Estimates for ideal, clean interfaces

* Pm-3m YMg(100) on F-43m GaP(110): surrogate r²SCAN+rVV10 (remark: this method failed a lab check: work of separation) W_sep 2.43 J/m2